Output of a DFT surrogate for possibly hypothetical materials (not simulated directly)

Task: estimate the ML-r²SCAN result for the calcium disilicide/diamond(110) contact.
Answer: interfacial energy per unit area (γ_int) 3.55 J m-2

Task: estimate the ML-r²SCAN result for the AuGa₂/zinc oxide (10-10) contact.
Answer: interfacial energy per unit area (γ_int) 0.67 J m-2

Task: estimate the ML-r²SCAN result for the MgGa₂/silicon(110) contact, with interfacial N.
Answer: interfacial energy per unit area (γ_int) 0.37 J m-2

Q: What does ML-r²SCAN give for the Fe₅Si₃/gallium nitride (000-1) contact?
A: The interfacial energy per unit area (γ_int) is 2.36 J m-2.

Q: What does ML-r²SCAN give for Mo2B on O-terminated diamond(110)?
A: The interfacial energy per unit area (γ_int) is -0.71 J m-2.

Q: What does ML-r²SCAN give for NiAl on InGaP2(110)?
A: The interfacial energy per unit area (γ_int) is 1.18 J m-2.

Q: What does ML-r²SCAN give for the ZrPd₃/germanium(001) contact?
A: The interfacial energy per unit area (γ_int) is 0.92 J m-2.

Task: estimate the ML-r²SCAN result for Sc3RuC4 on Si(001).
Answer: interfacial energy per unit area (γ_int) 0.26 J m-2

Task: estimate the ML-r²SCAN result for TaRu on InGaP2(001).
Answer: interfacial energy per unit area (γ_int) 0.29 J m-2

Q: What does ML-r²SCAN give for LaRh2 on GaSb(001)?
A: The interfacial energy per unit area (γ_int) is -0.19 J m-2.

Task: estimate the ML-r²SCAN result for the titanium aluminum carbide 312/InAlAs₂(001) contact.
Answer: interfacial energy per unit area (γ_int) -0.47 J m-2

Task: estimate the ML-r²SCAN result for the AuIn₂/c-BN(110) contact.
Answer: interfacial energy per unit area (γ_int) 3.63 J m-2